In place of calculations or measurements, all entries below give a machine-learned model's estimate of what the named method would yield. Some random noise has been added.

With ML-estimated HSE06, the pairwise binding energy for Mn substituting for Mo immediately neighbouring Mg on the Mo sublattice in monolayer MoSe2 (remark: all defects neutral) is 1.2 eV.
Checked the ML-estimated HSE06 binding energy (drop in energy from two distant neutral defects to one neutral pair) for the first-neighbour pair formed by the Ti_i defect and Be occupying one Al site in α-Al2O3 and got 7.8 eV.
The ML-estimated HSE06 number for the neutral complex binding energy of LaAlO3 (R-3c) in which a single La vacancy has captured one O atom in an interstitial position is 1.24 eV.
For SnO (P4/nmm) with substitutional Cu on the Sn site sitting right next to the O monovacancy, the defect-pair binding energy (all species neutral, positive for attraction) expected from ML-estimated HSE06 is 2.33 eV.
In the ML-estimated HSE06 description of In substituting for C adjacent to Zn at a site normally held by C in C (Fd-3m), the association energy (energy released on pairing, with all species neutral) is 3.1 eV.
If you need the binding energy (separated minus paired, all defects neutral) for La substituting for Mo directly beside an interstitial F atom in bulk 2H-MoS2, ML-estimated HSE06 gives 1.4 eV.
ML-estimated HSE06 puts the defect binding energy (pair and separate parts all uncharged, positive means bound) for zinc-blende GaSb containing the Sn_Ga substitutional defect and one Ba atom in place of a host Ga atom as nearest neighbours at about 1.4 eV.
The entry for interstitial Zn and the Mo interstitial side by side in InGaAs2 records the ML-estimated HSE06 association energy (energy released on pairing, with all species neutral) as about 1.10 eV.
The ML-estimated HSE06 number for the complex binding energy (sum of the two neutral formation energies minus that of the neutral pair) of an interstitial Cu atom and one As atom in place of a host Hf atom side by side in HfO2 (Pca21) is 2.3 eV.
Entry for one Bi atom in place of a host Al atom as a nearest neighbour of one Ta atom in an interstitial position in wurtzite AlN: ML-estimated HSE06 pairing energy (isolated neutral defects minus neutral pair, positive if bound) = 0.5 eV.
The ML-estimated HSE06 data give the defect-defect binding energy for an extra Zn atom between lattice sites and Sb occupying one N site on neighbouring sites in BN (P63/mmc) (remark: all defects neutral) as about 1.7 eV.
For reference, the ML-estimated HSE06 defect binding energy (pair and separate parts all uncharged, positive means bound) for the Ag interstitial paired with an interstitial N atom at nearest-neighbour distance in CeO2 (Fm-3m) is 2.1 eV.
Note on a complex of O at an interstitial site and the vanadium interstitial at nearest-neighbour separation in zinc-blende BAs (remark: all defects neutral): pair binding energy with ML-estimated HSE06 is 1.26 eV.
Checked the ML-estimated HSE06 defect binding energy (pair and separate parts all uncharged, positive means bound) for Hf on the Ti sublattice with the Ge-on-Ti substitution as its nearest neighbour in rutile TiO2 and got 0.2 eV.
The ML-estimated HSE06 data give the defect binding energy (pair and separate parts all uncharged, positive means bound) for Cl substituting for As adjacent to one N atom in place of a host As atom in BAs as 1.82 eV.
With exchange and correlation described by ML-estimated HSE06, the neutral binding energy (referenced to the two isolated neutral defects, positive if pairing is favoured) for the nearest-neighbour configuration of interstitial Cu and a single Se atom replacing O in β-Ga2O3 is -0.8 eV.
For Al2O3 (R-3c) containing the P-on-O substitution and the Mo interstitial as nearest neighbours, ML-estimated HSE06 gives the neutral binding energy (referenced to the two isolated neutral defects, positive if pairing is favoured) as 6.0 eV.
